ML estimates for possibly hypothetical materials.

CuCd3InS5 (space group P1) | ML-DD-r2SCANH with spin-orbit coupling | estimated E_gap: 1.61 eV
Sc2In3Ir2O4 (space group R3m) | ML-HSE06 | estimated E_gap: 0.00 eV
Rb2Th2Ag2Te3S3 (space group P21/m) | ML-HSE06 | estimated E_gap: 1.70 eV
Sr5Mo2O7 (space group P-1) | ML-DD-RSH-CAM with spin-orbit coupling | estimated E_gap: 2.41 eV
Ag3RuH8 (space group C222) | ML-HSE06 | estimated E_gap: 0.54 eV
RbAg2Cl3 (space group Immm) | ML-HSE06 | estimated E_gap: 2.87 eV
Ba3Hf2VO9 (space group C2/m) | ML-HSE06 | estimated E_gap: 2.73 eV
Na2CoPt2O6 (space group C2/m) | ML-HSE06 | estimated E_gap: 3.21 eV
InSbO3 (space group P21) | ML-G0W0 with spin-orbit coupling | estimated E_gap: 3.98 eV
Mg5Zn4O9 (space group C2/m) | ML-HSE06 | estimated E_gap: 4.41 eV
GeMnO3 (space group R-3) | ML-HSE06+D3 | estimated E_gap: 3.49 eV
NiTeO4 (space group Cmmm) | ML-HSE06 | estimated E_gap: 2.14 eV
H8SeI11OF11 (space group Cc) | ML-HSE06 | estimated E_gap: 1.76 eV
CeAmV2N8 (space group I-4m2) | ML-HSE06 | estimated E_gap: 0.04 eV
Sr8Ru4WTeO24 (space group P-1) | ML-HSE06 | estimated E_gap: 1.62 eV
PdSiO4 (space group I-4) | ML-HSE06 | estimated E_gap: 2.68 eV
K3Na2LiAsP17 (space group P1) | ML-GW (G₀W₀@r2SCAN) | estimated E_gap: 3.17 eV
CaCu7O8 (space group Fmmm) | ML-HSE06 | estimated E_gap: 2.47 eV
SrInP (space group Pnma) | ML-HSE06 | estimated E_gap: 0.00 eV
CuAl2TlGeGa5 (space group Cm) | ML-HSE06 | estimated E_gap: 0.00 eV
Cu2HgPbSe2S2 (space group Cm) | ML-HSE06+D3 | estimated E_gap: 0.05 eV
sodium disilicate (space group Pbcm) | ML-HSE06 | estimated E_gap: 6.21 eV
Zn2Al2S5 (space group P21) | ML-DD-r2SCANH with spin-orbit coupling | estimated E_gap: 4.94 eV
Na2MnGeTe4 (space group Pna21) | ML-HSE06 | estimated E_gap: 1.67 eV
C14H9BrO3S (space group P21) | ML-HSE06 | estimated E_gap: 3.77 eV
MgNiRh2C (space group P4/mmm) | ML-HSE06 | estimated E_gap: 0.00 eV
FrKH4 (space group P1) | ML-HSE06 | estimated E_gap: 3.73 eV
CoInO3 (space group R3c) | ML-HSE06 | estimated E_gap: 3.25 eV
Cs2BaP2O7 (space group P21/c) | ML-HSE06 | estimated E_gap: 6.56 eV
InGa2AlO6 (space group P21/c) | ML-HSE06 | estimated E_gap: 4.10 eV
Ca2(CN2)Cl2 (space group C2/m) | ML-HSE06 | estimated E_gap: 5.76 eV
Rb2SnZrO6 (space group Fm-3m) | ML-HSE06 | estimated E_gap: 0.49 eV